# Learned estimates of DFT results (not simulated directly)

Q: What does ML-r2SCAN+rVV10 with HSE06 band edges give for a V_F center in F6 Sn1 Ti1 (P2/c) (remark: further charges may be stable)?
A: The charge-state transition level (0/+1) referenced to the VBM is 2.75 eV.